crystal; space group; system; method; result
FeGa2F9; Immm, orthorhombic; -; ML-r2SCAN+rVV10; hole effective mass 4.2 m0
Fr2SCl6; Fm-3m, cubic; -; ML-r2SCAN+rVV10; hole effective mass 3.15 m0
TmCoBi; R3, rhombohedral; -; ML-r2SCAN; hole effective mass 1.34 m0
Al5Ag5Se6S4; P-4m2, tetragonal; -; ML-r2SCAN; hole effective mass 1.08 m0
AgCeCl5; C2/c, monoclinic; -; ML-r2SCAN+rVV10; hole effective mass 4.4 m0
K2NpO2Br4; C2/m, monoclinic; -; ML-r2SCAN+rVV10; hole effective mass 4.8 m0
C11H14Cl2O; P2_1, monoclinic; -; ML-HSE06; hole effective mass 8.9 m0
MgGe5Se5O4; P-1, triclinic; -; ML-r2SCAN+rVV10; hole effective mass 1.25 m0
Fr6Ba8Sb5Au3I22; I4/mmm, tetragonal; -; ML-r2SCAN+rVV10; hole effective mass 0.87 m0
FeSi6B11P5; P-1, triclinic; -; ML-r2SCAN; hole effective mass 0.75 m0
MnSc2S4; C2/m, monoclinic; -; ML-r2SCAN+rVV10; hole effective mass 1.33 m0
CsLiThTe3; Cmcm, orthorhombic; -; ML-r2SCAN+rVV10; hole effective mass 1.07 m0
ZnAs2; P41212; carriers: holes; ML-HSE06 with spin-orbit coupling where it matters, averaged at 300 K; average hole effective mass (HSE06) 0.58 m0
RbB3Te3As3S2; P-1; -; ML-r2SCAN+rVV10; hole effective mass 0.91 m0
MgCdPtO4; Imma, orthorhombic; -; ML-r2SCAN; hole effective mass 1.75 m0
V2W2O11; P2_1/c, monoclinic; -; ML-r2SCAN+U+rVV10; hole effective mass 3.9 m0